Surrogate-model predictions

monoclinic ZrO2 (P21/c), C on O's site next to interstitial Mn by ML-predicted HSE06 hybrid DFT (remark: shallow levels aren't counted) → (+7/+5) transition level above the valence band 2.12 eV
monoclinic Ga<sub>2</sub>O<sub>3</sub>, tin–manganese complex (Sn<sub>Ga</sub>–Mn<sub>i</sub>) by surrogate HSE06 hybrid DFT (remark: shallow levels aren't counted) → (+4/+3) transition level above the valence band 1.01 eV
HfZrO<sub>4</sub> (Pc), gallium–silicon complex (Ga<sub>O</sub>–Si<sub>Zr</sub>), atomically ordered alloy by estimated HSE06 hybrid DFT (remark: shallow levels aren't counted) → (-2/-3) triple acceptor level above the valence band 4.82 eV
AlN, carbon–gallium complex (C<sub>Al</sub>–Ga<sub>N</sub>) by ML-predicted HSE06 hybrid DFT (remark: shallow levels aren't counted) → (-1/-3) transition level above the valence band 4.93 eV